## ZnBaClF<sub>3</sub> (Cmc2<sub>1</sub>), (100)-oriented surface, from the bulk band edges
ML-HSE06 results
IP: 7.39 eV

## ZrAl<sub>2</sub>O<sub>5</sub> (Cmc2<sub>1</sub>), (100)-oriented surface, from the bulk band edges
ML-r2SCAN results
IP: 6.75 eV